{"compound": "Ca1 Cs4 F12 Mg3", "space_group": "C2, No. 5", "method": "ML-r²SCAN", "elastic constant C66 [GPa]": 26.2}
{"compound": "Cu6 Ge5 In1 Pd7 Tl1", "space_group": "Immm, No. 71", "method": "ML-r²SCAN", "elastic constant C66 [GPa]": 44.2}
{"compound": "Al1 Be3 Ni4", "space_group": "P4/mmm, No. 123", "method": "ML-r²SCAN+rVV10", "elastic constant C66 [GPa]": 110.1}
{"compound": "Ga1 La2 Pt1", "space_group": "Pmc2₁, No. 26", "method": "ML-r²SCAN", "elastic constant C66 [GPa]": 21.4}
{"compound": "Ga1 Hf2 La1 Si2", "space_group": "P1̄, No. 2", "method": "ML-r²SCAN", "elastic constant C66 [GPa]": 82.2}
{"compound": "In1 Sb9 Sr11", "space_group": "Iba2, No. 45", "method": "ML-r²SCAN+rVV10", "elastic constant C66 [GPa]": 22.8}
{"compound": "Nb8 Zn1", "space_group": "I4/mmm, No. 139", "method": "ML-r²SCAN", "elastic constant C66 [GPa]": 31.8}
{"compound": "Mn3 Ru1 Ta4", "space_group": "Pmmm, No. 47", "method": "ML-r²SCAN", "elastic constant C66 [GPa]": 102.4}
{"compound": "Co2 Ni1 Pt1", "space_group": "I4̄m2, No. 119", "method": "ML-r²SCAN", "elastic constant C66 [GPa]": 139.5}
{"compound": "La3 Mg2 Y1", "space_group": "P4/mmm, No. 123", "method": "ML-r²SCAN", "elastic constant C66 [GPa]": 31.5}
{"compound": "YCu4W", "space_group": "Cmmm", "method": "ML-r²SCAN", "elastic constant C66 [GPa]": 58.4}
{"compound": "Nb1 O4 Sb2", "space_group": "I4/mmm, No. 139", "method": "ML-r²SCAN+U", "elastic constant C66 [GPa]": 56.2}
{"compound": "Cr4 Fe1 Sc5", "space_group": "Cc, No. 9", "method": "ML-r²SCAN", "elastic constant C66 [GPa]": 38.3}
{"compound": "Al3 Ca1 Ge2 Pt1 Y2", "space_group": "Amm2, No. 38", "method": "ML-r²SCAN", "elastic constant C66 [GPa]": 81.0}
{"compound": "Cu2 In1 Lu2", "space_group": "P4/mbm, No. 127", "method": "ML-r²SCAN", "elastic constant C66 [GPa]": 44.4}
{"compound": "Ge4 Ni2 S1 Tm4", "space_group": "C2/m, No. 12", "method": "ML-r²SCAN", "elastic constant C66 [GPa]": 69.1}